According to ML-r2SCAN+rVV10 shifted to the HSE06 gap, Li4PaBr2Cl4 (P4/mmm, tetragonal) has an energy at which direct absorption first reaches 1 per micrometre of 2.23 eV.
According to ML-r2SCAN+rVV10, Ba2HgTeS2 (Pnma) has a hole density-of-states effective mass of 1.11 m₀.
According to ML-r2SCAN+U, Rb2NpB2O7 (C2/c, monoclinic) has a volumetric mass density of 4.77 g/cc.
According to ML-DFT (r2SCAN), Ga3B19N16 (P-3m1, trigonal) has an imaginary part of the relative permittivity at 633 nm of 2.0.
At the ML-r2SCAN+rVV10 level, Cu2CdSnTe3S (Cm, monoclinic) shows a F_vib(298 K) of -47 meV/atom.
At the ML-DFT (r2SCAN) level, Ni21Sn2C6 (C2/m) shows an absolute DOS spin polarization at EF of 5.2 %.
According to ML-r2SCAN+U, Ba3Mn2As4O14F2 (C2/m, monoclinic) has a Debye temperature from the mean phonon frequency of 664 K.
At the ML-r2SCAN+rVV10 shifted to the HSE06 gap level, CdThN3H6Cl3 (C2/c) shows a predicted absorption threshold measured from the band-gap energy of 0.274 eV.
According to ML-r2SCAN+rVV10 and r2SCAN, Ag3TaSe4 (P-43m, cubic) has a maximum shear piezoelectric charge constant of 10.0 pC/N.
At the ML-DFT (r2SCAN) level, SrPd2F6 (I4/mmm, tetragonal) shows a sound velocity vT (shear mode) of 2.25 km s⁻¹.
According to ML-DFT (r2SCAN), SrPt4ZnSb (R-3, rhombohedral) has a reflectivity at 650 nm of 57.9 %.
According to ML-DFT (r2SCAN), Ru6CuP4 (Cmm2, orthorhombic) has a real part of the relative permittivity at 633 nm of 5.2.
According to ML-r2SCAN+rVV10, K2TiTe3 (Cmcm, orthorhombic) has a splitting of the top two valence bands of 0.091 eV.
At the ML-r2SCAN shifted to the HSE06 gap level, MgZn3S4 (Pmc2_1, orthorhombic) shows a refractive index n (λ → ∞) of 2.19.
According to ML-DFT (r2SCAN), Co2Pt2Ga (R-3m) has a hyperbolic spectral bandwidth Δ(ħω) of 0.000 eV.
At the ML-r2SCAN shifted to the HSE06 gap + spin-orbit coupling level, BaSc2Se4 (I-42m, tetragonal) shows a n(589 nm) of 2.60.
At the ML-DFT (r2SCAN) level, Ba3NbZnB3Ru3 (I-4, tetragonal) shows a Pugh ratio (K/G) of 2.37.
According to ML-r2SCAN+rVV10, cesium tetrabromogallate (P2/c, monoclinic) has a splitting of the top two valence bands of 0.001 eV.
According to ML-DFT (r2SCAN), Ca2Si5N8 (Cc, monoclinic) has an absolute value of the hydrostatic piezoelectric modulus dh of 0.50 pC/N.
According to ML-r2SCAN+rVV10 and r2SCAN, Al3Tl2Ag4Bi3O12 (P1, triclinic) has a wavenumber of the most intense infrared band of 622 cm-1.
At the ML-r2SCAN+rVV10 level, CaNiTe (P3m1, trigonal) shows a DOS at the Fermi level of 0.334 per eV per atom.
According to ML-r2SCAN+U, Na3Nb4Ni4Ag9O20 (P-1, triclinic) has a predicted minimum direct band gap of 1.74 eV.
At the ML-DFT (r2SCAN) level, ScV4PC3 (P1, triclinic) shows a 44 component of the elastic stiffness tensor in Voigt notation of 140.2 GPa.
At the ML-r2SCAN+rVV10 level, CsGdMgSe3 (Cmcm, orthorhombic) shows a hole density-of-states effective mass of 2.60 m₀.
At the ML-r2SCAN and r2SCAN+rVV10 level, Rb2NiTe2 (Cmcm) shows a highest polar LO phonon frequency of 233 cm-1.
According to ML-DFT (r2SCAN), BiZrF6 (Fm-3m, cubic) has a volumetric mass density of 3.86 g/cc.
At the ML-DFT (r2SCAN) level, Sc2NiGe6 (Pbam, orthorhombic) shows a resistivity–mean free path product (ρλ) of 20.0 ×10⁻¹⁶ Ω m².
At the ML-r2SCAN+rVV10 and r2SCAN level, BeSnSb2 (I-42d) shows a maximum e31,f of 0.066 C/m2.
According to ML-r2SCAN and HSE06, Mn(AlH4)2 (P-4n2) has a birefringence magnitude of 0.040.
According to ML-r2SCAN+U, Cs2ZnV2(PO4)4 (P-1, triclinic) has a largest atom-resolved magnetic moment of 1.07 μB.
According to ML-DFT (r2SCAN), Mg2ZrPd2 (Cmmm, orthorhombic) has a largest intraband plasma frequency of 5.92 eV.
According to ML-DFT (r2SCAN), RbHoW2O8 (C2/c, monoclinic) has a 12 component of the elastic stiffness tensor in Voigt notation of 67 GPa.